Surrogate-model predictions

1. HfO2 (space group Pca21), Re on Hf's site next to Ti on Hf's site: surrogate HSE06 energy released by the reaction Re_Hf(-2) + Ti_Hf(-2) → Re_Hf–Ti_Hf(-4) -0.23 eV
2. 3C-SiC, substitutional phosphorus on the silicon sublattice paired with a carbon vacancy: estimated HSE06 reaction energy gain for P_Si(+1) + v_C(+2) → P_Si–v_C(+3) -0.74 eV